Approximate values from a learned model

Calculations on amorphous Al44Ta37Si19 oxide with ML-DFT-r2SCAN (remark: a learned potential made the glass) yield a formation energy per atom of -3.00 eV atom⁻¹.

Calculations on a-Se0.57Sb0.16Si0.14Ge0.13 with ML-r2SCAN+D3 (remark: a learned potential made the glass) yield a formation energy per atom of -0.24 eV atom⁻¹.

With ML-DFT-r2SCAN, we obtain for amorphous S60Sr40 oxide (remark: a learned potential made the glass) a formation energy per atom of -2.54 eV atom⁻¹.

Calculations on a-Se0.67Ge0.18Si0.09As0.06 with ML-r2SCAN+D3 (remark: a learned potential made the glass) yield a formation energy per atom of -0.20 eV atom⁻¹.

Calculations on a-Se0.63Sb0.37 with ML-r2SCAN+D3 (remark: a learned potential made the glass) yield a formation energy per atom of -0.17 eV atom⁻¹.

Calculations on amorphous silicon lanthanum oxynitride (Si0.68La0.32O0.959N0.588) with ML-DFT-r2SCAN (remark: a learned potential made the glass) yield a formation energy per atom of -2.44 eV atom⁻¹.

With ML-r2SCAN+D3, we obtain for amorphous In13Se87 (remark: a learned potential made the glass) a formation energy per atom of -0.10 eV atom⁻¹.

With ML-DFT-r2SCAN, we obtain for amorphous aluminum silicon lanthanum oxynitride (Al0.44Si0.33La0.23O1.405N0.174) (remark: a learned potential made the glass) a formation energy per atom of -2.99 eV atom⁻¹.

With ML-DFT-r2SCAN, we obtain for amorphous Ti79As21 oxynitride with 40% N (remark: a learned potential made the glass) a formation energy per atom of -1.81 eV atom⁻¹.

With ML-r2SCAN+D3, we obtain for a-Se0.68Te0.2Ge0.12 (remark: a learned potential made the glass) a formation energy per atom of 0.00 eV atom⁻¹.

Calculations on amorphous Al80Ta12Y8 oxynitride with 7% N with ML-DFT-r2SCAN (remark: a learned potential made the glass) yield a formation energy per atom of -2.99 eV atom⁻¹.

Calculations on a-Ge0.34Se0.31Sb0.2S0.15 with ML-r2SCAN+D3 (remark: a learned potential made the glass) yield a formation energy per atom of -0.09 eV atom⁻¹.

Calculations on a-SiTiOx (Si:Ti = 58:42) with ML-DFT-r2SCAN (remark: a learned potential made the glass) yield a formation energy per atom of -2.94 eV atom⁻¹.

With ML-DFT-r2SCAN, we obtain for amorphous aluminum silicon oxynitride (Al0.53Si0.47O1.464N0.181) (remark: a learned potential made the glass) a formation energy per atom of -2.77 eV atom⁻¹.

Calculations on amorphous silicon aluminum tantalum oxynitride (Si0.48Al0.46Ta0.06O1.096N0.47) with ML-DFT-r2SCAN (remark: a learned potential made the glass) yield a formation energy per atom of -2.37 eV atom⁻¹.

Calculations on a-As0.36Se0.32Te0.26Al0.06 with ML-r2SCAN+D3 (remark: a learned potential made the glass) yield a formation energy per atom of -0.05 eV atom⁻¹.

Calculations on a-Se0.82Si0.11Ga0.07 with ML-r2SCAN+D3 (remark: a learned potential made the glass) yield a formation energy per atom of -0.17 eV atom⁻¹.

With ML-DFT-r2SCAN, we obtain for a-Si0.35Al0.35Y0.3O1.68 (remark: a learned potential made the glass) a formation energy per atom of -3.27 eV atom⁻¹.

With ML-DFT-r2SCAN, we obtain for amorphous Si82La11Mg7 oxynitride with 30% N (remark: a learned potential made the glass) a formation energy per atom of -2.37 eV atom⁻¹.

With ML-r2SCAN+D3, we obtain for a-S0.68Si0.32 (remark: a learned potential made the glass) a formation energy per atom of -0.62 eV atom⁻¹.

Calculations on amorphous silicon aluminum oxynitride (Si0.9Al0.1O1.254N0.464) with ML-DFT-r2SCAN (remark: a learned potential made the glass) yield a formation energy per atom of -2.33 eV atom⁻¹.

With ML-r2SCAN+D3, we obtain for a-Se0.56S0.14Ga0.11Ge0.1Si0.09 (remark: a learned potential made the glass) a formation energy per atom of -0.34 eV atom⁻¹.

With ML-DFT-r2SCAN, we obtain for a-Si0.84La0.11Mg0.05Ox (remark: a learned potential made the glass) a formation energy per atom of -3.00 eV atom⁻¹.

With ML-r2SCAN+D3, we obtain for amorphous As44Si4S41Te11 (remark: a learned potential made the glass) a formation energy per atom of -0.07 eV atom⁻¹.